Approximate values: calculated results with some random noise added.

Turning to amorphous Al2O3 covered by crystalline NbZrN2 (remark: a learned potential made the glass; doubtful), the approximate r2SCAN with HSE06 band edges hole barrier amounts to 4.97 eV.
The approximate r2SCAN functional places the migration barrier (along [0 0 1]) for W migration by the interstitial mechanism in HfO2 (Pca21, polar orthorhombic, charge +6) at 2.54 eV.
Note on the O-doped Ru (20-23) GB (interstitial site 3): segregation energy per defect with approximate r2SCAN (Ansatz, on a learned potential's structure, grain ang: 16, mesh ang: 32) is about -0.9 eV.
Density functional theory with approximate HSE06 puts the migration barrier (within the (0 0 1) plane) for Ni migration by the interstitial mechanism in ZnO (P63mc, wurtzite, charge +2, unpaired electrons: 2) at about 0.8 eV.
Property: transition level above valence band (0/-1); system: a nitrogen–hydrogen defect pair (N_Ge–H_i) in α-germanium (remark: N_Ge–H_i(-1) may not be converged); approximate HSE06 value: 1.43 eV.
Within the approximate r2SCAN approximation, the energy relative to the main interface site (in place of P, in the second atomic layer of InP) for selenium substituted for arsenic or phosphorus at the interface between In0.5Ga0.5As and the InP(001) substrate (1.43×10¹⁴ per cm²) takes the value about 0.0 eV.
For SiGe (Ge content 25%)/Si, pseudomorphic on Si0.875Ge0.125(001), the approximate HSE06 + SOC hole barrier from the first layer into the second is about 0.29 eV.
The work of separation that approximate r2SCAN+rVV10 assigns to the Sr2Si(100)/SnTe(100) interface is about 1.4 J/m².
In the case of gallium substituted for aluminum or indium at the interface between In0.5Al0.5As and the InP(001) substrate (1.43×10¹⁴ per cm²), the energy relative to the main interface site (in place of In, in the first atomic layer of InP) from approximate r2SCAN is about 0.05 eV.
For a strontium–strontium defect pair (Sr_Hf–Sr_Hf) in monoclinic hafnium oxide, the metastable transition level below conduction band (-3/-4) at the approximate HSE06 level of theory is 4.13 eV.
According to approximate HSE06, the migration barrier (within the (1 0 0) plane) for diffusion of interstitial gold in monoclinic zirconia (q = -1) (remark: The r2SCAN search in 96 sites also met a path whose top is at only about 1.3 eV) equals about 1.73 eV.
If you need the upper bound on the migration barrier (within the (0 1 0) plane) for F migration by the interstitial mechanism in HfO2 (Pca21, polar orthorhombic, charge -1), approximate r2SCAN gives 1.3 eV.
Applied to V_Co-mediated Mo_Co diffusion in hcp cobalt, approximate r2SCAN gives the activation energy of diffusion as about 2.55 eV.
For the binding energy (positive if they attract) (between neutral defects) of a fluorine–zinc defect pair (F_O–Zn_Al) in sapphire (alumina), approximate HSE06 yields about 8.03 eV.
Approximate r2SCAN predicts the binding energy (positive if they attract) (Ga_Si(0) + Cu_i(+1) → Ga_Si–Cu_i(+1)) for a gallium–copper defect pair (Ga_Si–Cu_i) in low quartz (silica) to be about 2.18 eV.
